ML-HSE06 on a learned potential's paths predicts that Sr migration by the vacancy mechanism in Sr3BN3 in P63/mmc (charge: 2, path: the easiest) has a migration barrier of 0.94 eV.

ML-r²SCAN gives ordered Cd0.5Zn0.5S in P-4m2, no. 115 an electronic contribution to the dielectric constant of 5.53.

ML-r2SCAN+D4 gives the (11-20) surface plane of Ge3TeS2 in P3m1, no. 156 a surface energy of 0.34 J/m^2.

ML-DFT-LDA gives the (110) surface plane of Al2InN3 in Cmc21, no. 36 a surface energy of 2.19 J/m^2.